Rough figures, taken from calculations and perturbed at random

According to approximate HSE06, an Al_Hf substitution in polar orthorhombic HfO2 (remark: the host may rearrange around Al_Hf(+1)) has a thermodynamic +1/0 level above the valence band of 0.42 eV.
At the approximate HSE06 level, Sc on Hf's site in HfZrO4 (Pc) (an ordered alloy) (remark: the host may rearrange around Sc_Hf(+1)) shows a ε(+1/0) above the valence band maximum of 1.12 eV.
According to approximate HSE06, the N-on-O substitution directly beside the C-on-O substitution in monoclinic ZrO2 (remark: a level of C_O–N_O may be missing) has a transition level above valence band (+1/-3) of 3.82 eV.